Approximate values: calculated results with some random noise added.

Estimated lowest energy found relative to the nearest pair (charge +2, 4.16 Å apart) for the Cl-Zr pair (ClO–ZrAl) in α-Al2O3 (R-3c) (approximate r²SCAN): -0.03 eV.
The approximate r²SCAN functional places the lowest energy found relative to the nearest pair (charge -2, 4.56 Å apart) for the Mg-Ti pair (MgZr–TiZr) in baddeleyite (ZrO2) at about 0.22 eV.
For the lowest energy found relative to the nearest pair (charge 0, 3.11 Å apart) of the C-P pair (CN–PSi) in β-Si3N4, approximate r²SCAN yields 0.9 eV.
For F on O's site next to Na on Sn's site in α-SnO (P4/nmm), the lowest energy found relative to the nearest pair (charge 0, 4.41 Å apart) expected from approximate r²SCAN is about 0.1 eV.
We report the approximate r²SCAN lowest energy found relative to the nearest pair (charge +1, 3.61 Å apart) for the P-vacancy pair (PSi–VC) in 3C-SiC (F-43m) as 1.05 eV.
Our approximate r²SCAN estimate of the lowest energy found relative to the nearest pair (charge -2, 4.54 Å apart) for the Sn-Sr pair (SnHf–SrHf) in monoclinic HfO2 (P21/c) is -0.06 eV.
For the S-Zr pair (SO–ZrGa) in β-Ga2O3 (C2/m), the lowest energy found relative to the nearest pair (charge +1, 3.65 Å apart) at the approximate r²SCAN level of theory is about -0.9 eV.
The approximate r²SCAN prediction for the lowest energy found relative to the nearest pair (charge +1, 5.68 Å apart) of the P-Sn pair (PGe–SnGe) in Ge is 0.11 eV.
Result for the P-Zn pair (PSi–ZnSi) in Si, approximate r²SCAN level, lowest energy found relative to the nearest pair (charge -1, 4.52 Å apart): about 0.88 eV.
Note on the Sn-Te pair (SnSi–TeSi) in Si: lowest energy found relative to the nearest pair (charge +2, 5.45 Å apart) with approximate r²SCAN is 0.13 eV.
Approximate r²SCAN predicts the lowest energy found relative to the nearest pair (charge -2, 5.45 Å apart) for Cd on Ga's site next to Cd on Ga's site in zinc-blende GaP (F-43m) to be about -0.19 eV.
Applied to F on O's site next to Zr on Hf's site in monoclinic HfO2 (P21/c), approximate r²SCAN gives the lowest energy found relative to the nearest pair (charge +1, 3.92 Å apart) as about 0.0 eV.
What does approximate r²SCAN give for the lowest energy found relative to the nearest pair (charge +2, 2.52 Å apart) of the N-P pair (NC–PC) in diamond (C)? about 0.13 eV.
Property: lowest energy found relative to the nearest pair (charge 0, 4.56 Å apart); system: the F-Sr pair (FO–SrLa) in rhombohedral perovskite AlLaO3; approximate r²SCAN value: about 0.2 eV.
